Estimates from a network trained on simulations for known or invented materials (not first-principles results):

We ran ML-r²SCAN with HSE06's shift on amorphous (HfO2)0.41(ZnO)0.26(BaO)0.23(SiO2)0.1 (remark: a learned potential made the glass; this method failed a lab check) and found that its predicted optical band gap (Tauc) is 4.87 eV.
We ran ML-r2SCAN on Sn3H16Pb21O32 in R3c and found that its low-frequency dielectric constant is 18.9.